Formula & Space group & Case & Method & κ$_L$ (avg., isotopically pure, 300 K, r2SCAN-BTE) [W/m-K] \\
\hline
copper scandium telluride Cu$_3$ScTe$_3$ & #148 & temperature: 300 & ML-r2SCAN & 1.2 \\
manganese titanium sulfide MnTiS$_3$ & #148 & - & ML-r2SCAN+rVV10 & 3 \\
ordered In$_{0.875}$Al$_{0.125}$As & #156 & - & ML-r2SCAN+rVV10 & 16 \\
K$_4$Pd$_2$GeSi$_9$S$_{24}$ & #85 & temperature: 300 & ML-r2SCAN & 0.6 \\